Surrogate-model predictions

We ran surrogate r2SCAN+rVV10 on LiPb(10-11) on top of AlF3(01-12) (remark: this method failed a lab check: work of separation) and found that its work of separation per unit area is 0.76 J m⁻².

When Y2C(0001) on top of SiC(111)B [F-43m] is calculated with surrogate r2SCAN+rVV10 (remark: this method failed a lab check: work of separation), the work of separation per unit area is 4.19 J m⁻².

When Au(001) on TiSi-ended Ti5Si3(0001) (Mn5Si3 structure) is calculated with surrogate r2SCAN+rVV10 (remark: this method has passed no lab check, and failed one on pairs that react), the interface separation energy is 2.77 J m⁻².

When MnPd(110) on top of HfSiO4(101) is calculated with surrogate r2SCAN+rVV10 (remark: this method failed a lab check: work of separation), the work of separation per unit area is 1.29 J m⁻².

When I-4 Ni3P(110) on P-6m2 LiPd(10-10) is calculated with surrogate r2SCAN+rVV10, the work of separation per unit area is 2.91 J m⁻².

We ran surrogate r2SCAN+rVV10 on Rb2Te(110) on top of CuInO2(01-12) and found that its work of separation per unit area is 0.79 J m⁻².

When Mo3Si(100) on top of Ta(110) is calculated with surrogate r2SCAN+rVV10, the work of separation per unit area is 4.78 J m⁻².

We ran surrogate r2SCAN+rVV10 on CoGa3(001) on top of SnF3(100) (remark: this method failed a lab check: work of separation) and found that its work of separation per unit area is 0.97 J m⁻².

When Sr3GeO(001) on top of Cs2O(0001) is calculated with surrogate r2SCAN+rVV10, the work of separation per unit area is 0.35 J m⁻².

When the C-terminated Ti3AlC(111) (antiperovskite type)–Al(001) interface is calculated with surrogate r2SCAN+rVV10 (remark: this method has passed no lab check, and failed one on pairs that react), the interface separation energy is 3.31 J m⁻².

When BiCuS2(001) on top of BaCu2O2(001) is calculated with surrogate r2SCAN+rVV10, the work of separation per unit area is 0.86 J m⁻².

We ran surrogate r2SCAN+rVV10 on TaIr3(100) on top of Ni2B(101) and found that its work of separation per unit area is 5.48 J m⁻².